Estimates from a network trained on simulations for real and hypothetical materials:

Q: What does ML-r2SCAN+rVV10 give for the (11-20) surface of FrAg2AuS5 (space group P3m1) (from the bulk band edges)?
A: The ionization potential is 4.98 eV.

Q: What does ML-DFT (r2SCAN) give for the (01-18) surface of Sr4AgF10 (space group R-3m)?
A: The ionization potential is 6.61 eV.

Task: estimate the ML-r2SCAN+rVV10 result for amorphous Fe51Si49 oxide (remark: a learned potential made the glass).
Answer: Young's modulus 67 GPa

Task: estimate the ML-r2SCAN with HSE06's shift result for amorphous P52Si48 oxynitride with 33% N (remark: a learned potential made the glass; this method failed a lab check).
Answer: predicted Tauc gap energy E$_T$ 5.60 eV

Task: estimate the ML-DFT (r2SCAN) result for the triiron silicide/silicon (111) interface, with B segregated at the interface.
Answer: interface energy 1.72 J/m2

Q: What does ML-hybrid DFT (HSE06) give for C$_8$Tl$_{14}$N$_4$O$_4$S$_2$Zn (space group C2/c, monoclinic)?
A: The predicted energy gap is 1.42 eV.

Q: What does ML-DFT (r2SCAN) give for RhNi$_5$Ta$_4$ (space group P4/mmm, tetragonal)?
A: The plasma energy is 4.79 eV.

Task: estimate the ML-r2SCAN+rVV10 result for 1L-h-BN in contact with cadmium (10$\bar{1}$0).
Answer: ideal work of separation (unrelaxed) 0.31 J/m2

Task: estimate the ML-r2SCAN+rVV10 result for AlScCu$_2$Te$_4$ (space group I$\bar{4}$, tetragonal).
Answer: lattice contribution to the thermal conductivity at 300 K (directional average, single isotope per element, r2SCAN + BTE) 3.16 W m-1 K-1

Task: estimate the ML-r2SCAN with HSE06's shift result for amorphous Si68Zr32 oxide (remark: a learned potential made the glass; this method failed a lab check).
Answer: predicted Tauc gap energy E$_T$ 5.84 eV

Q: What does ML-DFT (r2SCAN) give for YFr$_3$F$_6$ (space group I4/mmm, tetragonal)?
A: The CBM effective mass is 0.45 m_e.

Q: What does ML-DFT (r2SCAN) give for Ga3CoO6 (space group P-1)?
A: The elastic shear modulus is 88 GPa.